Surrogate-model predictions for possibly hypothetical materials.

We ran ML-r²SCAN on the (110) surface plane of PTa3 (I-4, tetragonal) and found that its E_surf is 2.27 J/m^2.
When Ba2Ca7H26Sr4 (P-1, triclinic) is calculated with ML-HSE, the predicted band gap is 3.50 eV.
We ran ML-r²SCAN on Mg2Li2Au15 (R-3m) and found that its electrical resistivity at 300 K is 9.5 micro-ohm cm.
We ran ML-r²SCAN on dilute-limit Mn incorporation in Nb and found that its enthalpy of solution from the pure element is 0.19 eV.
We ran ML-r2SCAN+rVV10 on the interface between Ag(111) and Pd2Si(11−21) (remark: this method failed a lab check) and found that its interfacial cleavage energy is 2.33 J/m^2.
We ran ML-r²SCAN on CaNi5 (F-43m, cubic) and found that its predicted band gap is 0.00 eV.
We ran ML-r2SCAN+rVV10 on amorphous Sr35Ba26Cu23Ti16 oxide (remark: a learned potential made the glass) and found that its modulus of elasticity is 52.3 GPa.
We ran ML-r2SCAN+rVV10 on the (010) surface of Na2HgBi (Cmcm) and found that its electron work function is 3.25 eV.